| compound | symmetry | system | theory | remark | result |
|---|---|---|---|---|---|
| Sr2CoO2I2 | No. 139 | - | ML-r2SCAN+U | without LO-TO splitting | maximum zone-center phonon frequency (no LO-TO splitting) 441 cm⁻¹ |
| GaAs–SiGe (Ge content 96.875%) heterointerface, (001) orientation, at the in-plane lattice constant of GaAs | - | - | ML-HSE06 + SOC | this method failed a lab check | valence band discontinuity ΔEv (positive if higher in GaAs) -0.55 eV |
| Ta3S8 | No. 148 | (10-11) surface | ML-r2SCAN+rVV10 | - | E_surf 0.32 J/m2 |
| MgAcO(PO4) | No. 15 | - | ML-r2SCAN+U | - | average electron effective mass 0.45 m0 |